CuEr₂KSe₄ (Cmcm), fluorine at the selenium position (F_Se) by ML-HSE06 hybrid DFT (remark: further charges may be stable; 4f levels left out) => ε(+/0) − E_v 1.74 eV
N₂Sr₂Zn (I4/mmm), strontium self-interstitial (Srᵢ) by ML-HSE06 hybrid DFT (remark: further charges may be stable) => ε(+/0) − E_v 1.55 eV
PbTi2O6 (C2/m), Cl on O's site by ML-r²SCAN with HSE06 band edges (remark: further charges may be stable) => ε(+/0) − E_v 2.19 eV
Sr2SnO3 (P21/c), H on O's site by ML-r²SCAN+rVV10 with HSE06 band edges (remark: further charges may be stable) => ε(+/0) − E_v 1.97 eV
As₂Cd₃O₈ (P2₁/c), europium at the cadmium position (Eu_Cd) by ML-DD-RSH-CAM (remark: further charges may be stable) => ε(+/0) − E_v 3.69 eV
Ca3AlP3 (Pnma), Ti on Al's site by ML-HSE06 hybrid DFT (remark: further charges may be stable) => ε(+/0) − E_v 0.90 eV
chalcopyrite BeGeP₂, phosphorus-site vacancy (V_P) by ML-HSE06 hybrid DFT (remark: further charges may be stable) => ε(+/0) − E_v 0.57 eV
AgBiSe2 (R-3m), interstitial H by ML-DD-RSH-CAM (remark: further charges may be stable) => ε(+/0) − E_v 0.64 eV
AlNpO₄ (I4₁md), oxygen-site vacancy (V_O) by ML-HSE06 hybrid DFT (remark: further charges may be stable) => ε(+/0) − E_v 2.54 eV
AsSb₃Te₆ (P2₁/m), arsenic self-interstitial (Asᵢ) by ML-r²SCAN+rVV10 with HSE06 band edges (remark: further charges may be stable) => ε(+/0) − E_v 0.29 eV
BeCd₃Te₄ (P4̄3m), tellurium self-interstitial (Teᵢ) by ML-r²SCAN+rVV10 with HSE06 band edges (remark: further charges may be stable) => ε(+/0) − E_v 0.32 eV
O₁₆Sr₃Ta₂Ti₃ (C222₁), oxygen-site vacancy (V_O) by ML-DD-RSH-CAM (remark: further charges may be stable) => ε(+/0) − E_v 2.06 eV
CrFr₂Se₂ (Ibam), fluorine at the selenium position (F_Se) by ML-r²SCAN+rVV10 with HSE06 band edges (remark: further charges may be stable) => ε(+/0) − E_v 1.11 eV
Ac₂O₅Ti (Pnma), titanium-site vacancy (V_Ti) by ML-HSE06 hybrid DFT (remark: further charges may be stable) => ε(+/0) − E_v 1.43 eV
Mo₁₀Na₆O₃₃ (P1̄), sodium self-interstitial (Naᵢ) by ML-HSE06 hybrid DFT (remark: further charges may be stable) => ε(+/0) − E_v 3.46 eV
CdF₆Sn (R3̄), fluorine-site vacancy (V_F) by ML-r²SCAN with HSE06 band edges (remark: further charges may be stable) => ε(+/0) − E_v 4.79 eV
LiInMo3O8 (P3m1), Fe on In's site by ML-DD-RSH-CAM (remark: further charges may be stable) => ε(+/0) − E_v 0.44 eV
Ga2O3 (C2/m), V on Ga's site by ML-DD-RSH-CAM (remark: further charges may be stable) => ε(+/0) − E_v 2.85 eV
AsAuO₄ (C2/c), chlorine at the oxygen position (Cl_O) by ML-r²SCAN with HSE06 band edges (remark: further charges may be stable) => ε(+/0) − E_v 2.14 eV
AlCuSe₂ (I4̄2d), magnesium at the copper position (Mg_Cu) by ML-HSE06 hybrid DFT (remark: further charges may be stable) => ε(+/0) − E_v 2.25 eV
Sc₂Se₃ (Fddd), zirconium at the scandium position (Zr_Sc) by ML-HSE06 hybrid DFT (remark: further charges may be stable) => ε(+/0) − E_v 1.41 eV
Ga₂SiTe (I4̄2d), silicon-on-gallium antisite defect (Si_Ga) by ML-HSE06 hybrid DFT (remark: further charges may be stable) => ε(+/0) − E_v 1.31 eV
Se₂Zr (P3̄m1), niobium at the zirconium position (Nb_Zr) by ML-HSE06 hybrid DFT (remark: further charges may be stable) => ε(+/0) − E_v 0.48 eV
Cd₃MgTe₄ (P4̄3m), aluminum at the magnesium position (Al_Mg) by ML-HSE06 hybrid DFT (remark: further charges may be stable) => ε(+/0) − E_v 2.00 eV